ML-r2SCAN+rVV10 gives AlAsSe3 (C2/m) (remark: without LO-TO splitting) a highest phonon wavenumber at q = 0 (without LO–TO splitting) of 404 cm⁻¹.
ML-r2SCAN+rVV10 predicts that BL BrSbSe3 (remark: this method failed a lab check) has an interfacial work of separation of 0.266 J m-2.
ML-r2SCAN+rVV10 predicts that Pb3Sb2S6 (C2/m) (T = 300 K) has an isotopically pure lattice thermal conductivity of 0.87 W/(m K).
ML-r2SCAN gives K3Se4 (potassium selenide) (P63/m) an αV/3 at 300 K of 29.4 ppm/K.
ML-r2SCAN gives rubidium permanganate (Pmn21) a heat of formation of -1.55 eV/atom.
ML-r2SCAN+rVV10 predicts that Ac3CsCBr6 (Cm) has a valence-band hole effective mass of 2.94 m_e.
ML-r2SCAN gives lanthanum scandate (R-3) a heat of formation of -3.68 eV/atom.
ML-r2SCAN+rVV10 predicts that Ca(001) on a β-gallia-structured Ga2O3(010) substrate (remark: this method failed a lab check) has an ideal work of separation (W_sep) of 2.70 J m-2.
ML-r2SCAN gives La2S5N3 (P4/mbm) a heat of formation of -1.02 eV/atom.
ML-r2SCAN gives amorphous Pb53Si25Sb5S17 (remark: a learned potential made the glass) a static relative permittivity of 26.0.
ML-r2SCAN+rVV10 gives amorphous Co–Si–H (45 at.% Co, 7 at.% Si and 48 at.% H, density 1.976 g/cm³) (remark: a learned potential made the glass) a ΔEf of 0.15 eV/atom.
ML-HSE06 gives As at the Se position (AsSe) in Zn4B6O12Se (I-43m) (remark: further charges may be stable) a charge-state transition level (+/0) referenced to the VBM of 1.23 eV.
ML-r2SCAN+rVV10 gives a (100) slab of Y5Cu2Te (yttrium copper telluride) (I4/mcm) an E_surf of 1.11 J m-2.
ML-r2SCAN gives a (001) slab of KSbTeSe (P21/m) an E_surf of 0.16 J m-2.
ML-HSE06 + SOC gives the GaAs/In0.875Ga0.125P interface on a (001) Al0.5Ga0.5As substrate (remark: this method failed a lab check) an Ec(In0.875Ga0.125P) - Ec(GaAs) of -0.12 eV.
ML-r2SCAN gives the (201) surface of Zn2P2O7 (P21) (from the bulk band edges) a valence band maximum below the vacuum level of 8.39 eV.
ML-r2SCAN predicts that a (110) slab of LaCo3Ga4 intermetallic (P4/mmm) has an E_surf of 1.30 J m-2.
ML-r2SCAN+rVV10 predicts that amorphous Ge–Te–S (42 at.% Ge, 22 at.% Te and 36 at.% S) (remark: a learned potential made the glass) has a modulus of elasticity in tension of 25.3 GPa.
ML-r2SCAN+rVV10 with HSE06 band edges gives a TaN(10-11) (P-6m2) contact on BeS(110) (F-43m) (remark: this method failed a lab check) a ΦBn of 1.35 eV.
ML-r2SCAN with HSE06 band edges predicts that Se at the P position (SeP) in Na4Ca2TiP4 (sodium calcium titanium phosphide) (Cc) (defect formation energy minimized over growth conditions) (remark: further charges may be stable) has a ΔHf (EF = E_VBM + Eg/2) of 0.50 eV.
ML-r2SCAN+rVV10 gives amorphous Ge34As27Ga6S33 (remark: a learned potential made the glass) a modulus of elasticity in tension of 41.7 GPa.
ML-r2SCAN gives samarium tantalum oxynitride (P212121) (remark: without LO-TO splitting) a highest phonon wavenumber at q = 0 (without LO–TO splitting) of 885 cm⁻¹.
ML-HSE06 gives an O vacancy (VO) in Ca5O2BrS4 (C2/m) (remark: further charges may be stable) a charge-state transition level (+/0) referenced to the VBM of 0.80 eV.
ML-r2SCAN gives V3PBrCl3O8 (P-1) an ion-clamped dielectric constant of 4.19.
ML-r2SCAN+rVV10 predicts that K5MnI4 (potassium manganese iodide) (P-43n) has a predicted VBM–CBM gap of 1.79 eV.
ML-r2SCAN predicts that a (01-12) slab of HfZr3N2 (hafnium zirconium nitride) (R-3m) has an E_surf of 1.95 J m-2.
ML-PBEsol predicts that CdTa2O6 (R3) has a predicted VBM–CBM gap of 3.10 eV.
ML-r2SCAN predicts that a dilute Sr solute in iridium (Fm-3m) has a heat of solution with respect to the pure elemental solute of 3.53 eV.
ML-r2SCAN gives amorphous Fe43Ni29B28 (remark: a learned potential made the glass) a ΔEf of -0.05 eV/atom.
ML-r2SCAN gives HfRu on amorphous ZrO2 (remark: a learned potential made the glass) an unrelaxed work of adhesion of 3.68 J m-2.
ML-r2SCAN with HSE06's shift gives amorphous Ti51Zr33Nb16 oxide (remark: a learned potential made the glass; this method failed a lab check) a predicted optical band gap Eg from the Tauc plot of 4.15 eV.
ML-r2SCAN+rVV10 gives MgZn4Te5 (magnesium zinc telluride) (I-4) a me* of 0.139 m_e.